Predictions of a model fitted to DFT for real and hypothetical materials (not simulated directly).

| Formula | Functional | Gibbs energy of GB segregation [eV] |
|---|---|---|
| carbon in nickel at 800 K | ML-r2SCAN | -0.8 |
| potassium in iridium at 800 K | ML-r2SCAN | -2.1 |
| Rh in Pd at 600 K | ML-r2SCAN | -0.1 |
| Tl in Rh at 750 K | ML-r2SCAN | -0.8 |
| fluorine in platinum at 900 K | ML-r2SCAN | -0.6 |
| Bi in Co at 600 K | ML-r2SCAN | -1.1 |
| aluminum in platinum at 700 K | ML-r2SCAN | 0.0 |
| I in Ru at 800 K | ML-r2SCAN | -1.4 |
| O in Cu at 550 K | ML-r2SCAN | -0.9 |
| sodium in silver at 650 K | ML-r2SCAN | -0.2 |
| B in Rh at 750 K | ML-r2SCAN | -1.1 |
| antimony in copper at 400 K | ML-r2SCAN | -0.8 |